# Properties predicted by machine learning for materials that may not exist (not simulated directly)

1. Na3Nb8InC4 (space group #139): ML-DFT (r2SCAN) intraband plasma frequency 2.81 eV
2. La2CoRu3Si4 (space group #115): ML-DFT (r2SCAN) intraband plasma frequency 3.56 eV
3. Pd8AgGe2 (space group #71): ML-DFT (r2SCAN) intraband plasma frequency 4.43 eV
4. La4AlIn2 (space group P63/mmc): ML-DFT (r2SCAN) intraband plasma frequency 2.05 eV